crystal	symmetry	system	method	remark	result
orthorhombic La4O4Se3 (100)/tetragonal SnO2 (100) heterointerface	-	-	ML-r2SCAN+rVV10 with HSE06 band edges	-	VBO (La4O4Se3 relative to SnO2) 2.75 eV
trigonal Pr2O3 (0001) on β-ZrMo2O8 (001)	-	-	ML-r2SCAN+rVV10	this method failed a lab check	work of separation 1.64 J/m^2
Ti3Sn5O16	Cmmm, #65	temperature: 300	ML-r²SCAN	-	average lattice thermal conductivity κ_L at 300 K without isotope scattering (Boltzmann transport equation, r2SCAN) 16.2 W m-1 K-1
AlZn on amorphous HfO2	-	-	ML-r²SCAN	a learned potential made the glass; this method failed a lab check	effective metal work function 3.49 eV